ML-r2SCAN with HSE06's shift predicts that melt-quenched amorphous Zr28.6Al8.1O51.3N12 (remark: a learned potential made the glass; this method failed a lab check) has a predicted Tauc-plot optical bandgap of 3.79 eV.
an ML model of a learned potential gives melt-quenched amorphous Se-Ge-Sb-Si (19 at.% Ge, 15 at.% Sb and 6 at.% Si, balance Se) a dens. of 4.44 g cm⁻³.
ML-r2SCAN meta-GGA gives AlNbTe [P4/nmm] a shear modulus of 32.0 GPa.
ML-r2SCAN meta-GGA gives orthorhombic Cu2SrY [Amm2] an E_form of -0.08 eV per atom.
an ML model of a dielectric-dependent hybrid + SOC predicts that K0.5Ag0.5NbO3/SrZrO3 on BaTiO3(001) (remark: this method failed a lab check) has a conduction band lineup (SrZrO3 measured from K0.5Ag0.5NbO3) of 2.41 eV.
ML-r2SCAN meta-GGA gives melt-quenched amorphous tellurium germanium silicon bismuth oxide (Te0.45Ge0.2Si0.19Bi0.16O1.92) (remark: a learned potential made the glass) a static dielectric constant of 14.4.
ML-HSE06 hybrid DFT gives amorphous Si49Ta36Al15 oxynitride with 23% N (remark: a learned potential made the glass) a predicted band gap including tail states of 3.61 eV.
ML-r2SCAN meta-GGA gives Sn2SiO6 [P4222] an E_form of -2.09 eV per atom.
ML-r2SCAN meta-GGA predicts that trigonal As4Cu2Hf3Ni3V5 [P-3m1] has a bulk modulus of 156 GPa.
ML-r2SCAN+rVV10 predicts that ScNiBi (110) (F-43m) with a Si (111) (Fd-3m) overlayer (remark: this method failed a lab check) has an interface separation energy of 2.25 J m-2.
ML-r2SCAN meta-GGA predicts that tetragonal GaRaS4Sc [I-4] has an E_form of -1.70 eV per atom.
ML-r2SCAN meta-GGA gives monoclinic Lu16Mo4O48SW3 [P21] an E_form of -3.16 eV per atom.
ML-r2SCAN+rVV10 with HSE06 band edges predicts that a praseodymium atom occupying a barium lattice site (PrBa) in monoclinic BaGeP2 [C2/c] (remark: further charges may be stable; 4f levels left out) has an acceptor ionization energy (0/1-) of 1.41 eV.
ML-HSE06 + SOC predicts that the Al0.1875Ga0.8125N/ZnO heterojunction, coherently strained to (0001)-oriented ZnO (remark: this method failed a lab check) has a valence band lineup (Al0.1875Ga0.8125N measured from ZnO) of -0.12 eV.
ML-r2SCAN meta-GGA gives monoclinic AsLi2Pt2 [C2/c] a plasma frequency of 2.89 eV.
ML-r2SCAN meta-GGA predicts that tetragonal Pd2Si2Zr [I4/mmm] has a plasma frequency of 5.14 eV.
ML-r2SCAN+rVV10 gives Y4Co3Si2WSe12 [P-1] (remark: without LO-TO splitting) an ω_max(Γ) of 483 1/cm.
ML-HSE06 hybrid DFT predicts that monoclinic Al4MgP6Si [P21] has an E_form of -0.63 eV per atom.
ML-r2SCAN with HSE06's shift predicts that amorphous Ti68Pb32 oxide (remark: a learned potential made the glass; this method failed a lab check) has a predicted Tauc-plot optical bandgap of 3.62 eV.
ML-r2SCAN+rVV10 with HSE06 band edges predicts that Pmc21 AlInN2(110) [wurtzite (10-10)] on Cmc21 Zn2PN3(100) has a valence band lineup (AlInN2 measured from Zn2PN3) of 0.03 eV.
ML-r2SCAN+rVV10 gives the (011) surface of Mn2Fe4Cu3Ge3 [Pnn2] a surface energy γ of 1.75 J m-2.
ML-r2SCAN+rVV10 predicts that tetragonal C28H16N10NiS4 [I-4] has a hole mass of 8.2 m_0.
ML-r2SCAN+rVV10 predicts that orthorhombic Br7IrPt [C222] has an average electron effective mass of 1.90 m_0.
ML-r2SCAN meta-GGA predicts that orthorhombic Cu2GeSe4Sr [Pmn21] has a clamped-ion dielectric permittivity ε(∞) of 8.4.
ML-HSE06 + SOC gives In0.0625Al0.25Ga0.6875N/In0.25Al0.5Ga0.25N on GaN(10−10) (remark: this method failed a lab check) a conduction band lineup (In0.25Al0.5Ga0.25N measured from In0.0625Al0.25Ga0.6875N) of -0.23 eV.
ML-r2SCAN+rVV10 predicts that bilayer HfNCl (group 59) (remark: this method failed a lab check) has a separation work of 0.251 J m-2.
ML-r2SCAN meta-GGA gives an Au contact to GaN (000-1) an interface energy of 1.14 J m-2.
ML-r2SCAN+rVV10 gives rhombohedral GeLa8Sb3Te4 [R-3m] an E_form of -1.68 eV per atom.
ML-r2SCAN+rVV10 gives SrHfO3 (001) (Pnma) with a KCl (100) (Fm-3m) overlayer (remark: this method failed a lab check) an interface separation energy of 0.53 J m-2.
ML-r2SCAN meta-GGA gives monoclinic Hf6Mn12O36TiZr5 [C2/m] a shear modulus of 63 GPa.
ML-HSE06 hybrid DFT predicts that amorphous Al51Sb38Ti11 oxide (remark: a learned potential made the glass) has a predicted band gap including tail states of 4.19 eV.
ML-DFT (PBEsol) predicts that a neutral vacancy on the silver sublattice (VAg) in orthorhombic Ag4AuZn3 [Pmm2] (silver chemical potential at its upper limit) has a formation enthalpy of 0.53 eV.